# Neural-network predictions for possibly hypothetical materials (not calculations)

We ran ML-r2SCAN meta-GGA on tetragonal ordered Mn2Si0.125Ge0.875 in P-42m, #111 and found that its formation energy per atom is -0.2 eV atom⁻¹.
We ran ML-r2SCAN meta-GGA on K2Be2C5O6F3 in P21 (at 300 K) and found that its lattice thermal conductivity without isotope scattering is 0.8 W m⁻¹ K⁻¹.
We ran ML-r²SCAN+rVV10 on R-3m La2GeI2(0001) on F-43m AlP(110) (remark: this method failed a lab check) and found that its separation work is 0.2 J/m².
When a film of P2_1/m TaSe3(001) on Ibam Ba2ZnAs2(010) is calculated with ML-r²SCAN+rVV10 with HSE06 band edges (remark: this method failed a lab check), the ΦBn is 0.9 eV.
When the ML WSe2/Ca2N interface is calculated with ML-r²SCAN+rVV10 with HSE06 band edges (remark: this method failed a lab check), the ΦBn is 0.6 eV.
When the ML MoSi2N4/Pd(100) interface is calculated with ML-r²SCAN+rVV10, the work of adhesion W_adh for rigid separation is 0.7 J/m².
We ran ML-r²SCAN+rVV10 with HSE06 band edges on Rh(111) on top of γ-LiAlO2-structured LiAlO2(100) and found that its ΦBn is 2.7 eV.
When Ga2AsSb(001) with a Ti5Ge3 overlayer is calculated with ML-r2SCAN meta-GGA, the interface energy is 0.5 J/m².
We ran ML-r2SCAN meta-GGA on the (110) surface of FeAl4O7 in Cmcm and found that its energy of oxygen adsorption with the regularized-restored SCAN (r²SCAN) functional is 0.4 eV.
We ran ML-r²SCAN+rVV10 on tetragonal Sn5Co6La12Sr2As4 in I-4, #82 and found that its formation energy per atom is -0.8 eV atom⁻¹.
We ran ML-HSE06 hybrid DFT on amorphous aluminum yttrium silicon titanium oxide (Al0.35Y0.28Si0.25Ti0.12O1.685) (remark: a learned potential made the glass) and found that its estimated Eg including tail states is 4.7 eV.
We ran ML-HSE06 hybrid DFT on monoclinic ordered Ba0.6Sr0.4WS4 in C2/c, #15 and found that its estimated band-gap energy is 2.6 eV.
When monoclinic Pd3Sr2O8 in C2/m, #12 is calculated with ML-r²SCAN and HSE06, the static dielectric constant κ is 10.
We ran ML-r²SCAN with HSE06's shift on amorphous aluminum magnesium silicon niobium oxide (Al0.43Mg0.4Si0.12Nb0.05O1.41) (remark: a learned potential made the glass; this method failed a lab check) and found that its estimated Tauc optical gap is 5.0 eV.
When cubic RuHfGe in F-43m, #216 is calculated with ML-r²SCAN+rVV10, the estimated band-gap energy is 0.0 eV.
When rhombohedral NiIn3Cs4Ge4 in R-3, #148 is calculated with ML-r2SCAN meta-GGA (remark: without LO-TO splitting), the maximum zone-center phonon frequency (no LO-TO splitting) is 245 cm⁻¹.